Machine-learning estimates for real and hypothetical materials (not simulated directly).

(10-10) Sr2Bi3Ru surface (P63/mmc, no. 194) by ML-r2SCAN -> work function φ 3.05 eV
P42/mnm MgF2(110) on P4/nmm LaCuOSe(100) by ML-r2SCAN+rVV10 with HSE06 band edges -> VBO (MgF2 − LaCuOSe) -6.09 eV
cubic La2O3(110) on top of monoclinic ZnV2O6(001) by ML-r2SCAN+rVV10 with HSE06 band edges -> VBO (La2O3 − ZnV2O6) 0.27 eV
MnHfF6 (R-3, no. 148) by ML-r2SCAN+U and HSE06 -> ε_∞ 2.09
C9H11AlN2 (C2/m, no. 12) by ML-r2SCAN+rVV10, without spin-orbit coupling, averaged at 300 K, over all directions -> average hole effective mass 4.3 mₑ
Mg2Ru5GaSi2 (Pmc21, no. 26) by ML-r2SCAN -> plasma frequency 3.31 eV
(111) LaNiBi2Sb2 surface (C2/m, no. 12) by ML-RPBE -> ΔE_CH3* (RPBE) 0.86 eV
non-crystalline Si-Zr-O-N (cation ratio Si:Zr = 85:15, N/(N+O) = 0.75) by ML-r2SCAN (remark: a learned potential made the glass) -> static relative permittivity 9.9
Fe3SbN2 (P4mm), N migration by the vacancy mechanism, path: the easiest by ML-r2SCAN on a learned potential's paths -> activation barrier for hopping 1.37 eV
stack with a mixed oxide of barium (50%) and thorium (50%) between amorphous SiO2 and amorphous HfO2 at a coverage of 10.9×10¹⁴ cations/cm² by ML-r2SCAN (remark: a learned potential made the glass; this method failed a lab check; the HfO2 is largely crystalline) -> ΔV_th -0.938 V
WZr2AlC2 (Pc) by ML-r2SCAN -> E_f -0.63 eV atom⁻¹
amorphous Te63Ba19W11Sn7 oxide by ML-r2SCAN (remark: a learned potential made the glass) -> static relative permittivity 18.0
arsenic in copper at 700 K by ML-r2SCAN -> ΔG_seg at grain boundaries -0.59 eV
AgC4N3 (Ima2, no. 46) by ML-DD-r2SCANH with spin-orbit coupling -> estimated E_gap 5.94 eV
Rb2Zn2PbBrCl7 (P21/c) by ML-r2SCAN+rVV10 -> average electron effective mass 1.53 mₑ
TiSe2 contact to 1L arsenene by ML-r2SCAN+rVV10 with HSE06 band edges (remark: this method failed a lab check) -> Φ_Bn 1.67 eV
BaS3 (P21/m) by ML-HSE06 -> ε_∞ 4.84
Y3ScNi2Au2 (Amm2) by ML-r2SCAN -> compression modulus 89 GPa
Th3GeO8 (I-42m, no. 121), F_O by an ML model of the study of a defect (r2SCAN, against HSE06's band edges) (remark: further charges may be stable) -> defect formation energy for a midgap Fermi level, minimized over the allowed atomic chemical potentials 0.33 eV
NpBr3Se (P1) by ML-HSE06 -> estimated E_gap 1.90 eV
CdZnSb4 (P212121, no. 19), Li_Cd by ML-HSE06 (remark: further charges may be stable) -> trap level E_t − E_v (0/1-) 0.01 eV
Zn4As2O9 (P21), Co on As's site, in the growth that favours it most by ML-r2SCAN with HSE06 band edges (remark: further charges may be stable) -> defect formation energy E^f for a mid-gap Fermi level 2.56 eV
Ba6Mg2Zr2ZnS13 (Cmc21) by ML-r2SCAN -> ε_s 20.6
(010) Nb3WIr4 surface (Pmmm, no. 47) by ML-r2SCAN -> work function φ 4.60 eV